# Values estimated by a neural network for real and hypothetical materials (not simulated directly)

compound, functional, remark, n-type SBH [eV]
BeAu/AlGaAs2(001) interface, ML-r2SCAN with HSE06 band edges, this method failed a lab check, 1.08
NbZn3/AlGaN2(000-1) interface, ML-r2SCAN with HSE06 band edges, this method failed a lab check, 2.49